ML-r²SCAN+rVV10 gives tetragonal Sc₅Zr₅BN₇ in I4/mmm, #139 a plasma frequency of 4.07 eV.

ML-r²SCAN+rVV10 gives Fm-3m BaS(100) on Pna21 ZnGeN2(010) (remark: this method failed a lab check) a work of separation of 0.86 J/m2.

ML-r²SCAN+U predicts that triclinic Lu₁₅MgGd₁₅SiO₄₈ in P1, #1 has a modulus of rigidity (G) of 64 GPa.

ML-r²SCAN+rVV10 with HSE06 band edges predicts that rock-salt CdO(100) grown on monoclinic GdNbO₄(110) (remark: 4f levels left out) has a valence band offset (CdO relative to GdNbO₄) of 0.70 eV.

ML-r²SCAN predicts that orthorhombic In₄NbHf₃ in Pbcm, #57 has an estimated energy gap of 0.00 eV.

ML-r²SCAN+rVV10 predicts that amorphous Si74Al14B12 oxide (remark: a learned potential made the glass) has a mass density of 2.22 g/cc.

ML-r²SCAN predicts that Ba3MgZn2Ru2 in C2/m has a modulus of rigidity (G) of 12.3 GPa.

ML-r²SCAN predicts that amorphous Zr₂₁.₈P₇.₄Ti₂.₉O₆₇.₉ (remark: a learned potential made the glass) has a static dielectric constant ε_0 of 17.0.

ML-HSE predicts that rhombohedral NaInI₄O₁₂ in R3c, #161 has an electronic dielectric constant of 3.57.

ML-r²SCAN gives NiHfSi glass (atomic ratio Ni:Hf:Si = 72:16:12) (remark: a learned potential made the glass) a formation energy per atom of -0.37 eV/atom.

ML-r²SCAN predicts that the (001) surface of Ba2CuTaO6 in P21/c has a surface energy of 1.02 J/m2.

ML-HSE predicts that triclinic VCoBiO₅ in P1̄, #2 has an electronic dielectric constant of 4.62.